ML estimates for known or invented materials (not first-principles results):

ML-r²SCAN+rVV10 with HSE06 band edges run on PdCoO2(0001)/La2SiO5(10-1), lattice match 2 (remark: this method failed a lab check) finished: n-type barrier height = 2.82 eV
ML-r²SCAN+rVV10 with HSE06 band edges run on Cmcm VB(010) on I-4 ZnAl2Se4(100) (remark: this method failed a lab check) finished: n-type barrier height = 1.67 eV